Within ML-r2SCAN meta-GGA, melt-quenched amorphous Fe–Ta–Co–Si (37 at.% Fe, 34 at.% Ta, 10 at.% Co and 19 at.% Si) (remark: a learned potential made the glass; the modulus is about 15% above a fully relaxed glass's) is found to have a modulus of elasticity of 172 GPa.